Estimates, from a fitted model

compound | ML-estimated formation enthalpy [eV atom⁻¹]
SrCdN₃ = -0.16
VSi [P4/mmm] = -0.49
Sm₀.₉₂Dy₀.₀₈CoO₂.₉₈₂ = -2.6
Cs₂Hg₃Br₈ = -1.1
Co₀.₉Zn₀.₁Te₀.₈₉ = -0.21
CrCd₂O₅ = -1.6
MnH₄(PO)₂ = -0.8
Si₂P₂O = -1.0
Cs₂KNdCl₆ = -2.5
SrP₁₁ = -0.28
Bi₀.₉₀₁₆Sb₀.₀₁₈₄Co₂.₀₇S₄ = -0.47
TbOs2 = -0.27
MnPd2Pb = -0.41
Cl4NiHg = -0.9
rhombohedral lutetium oxyfluoride [R3̄m] = -4.2
orthorhombic InClO [Pmmn] = -1.7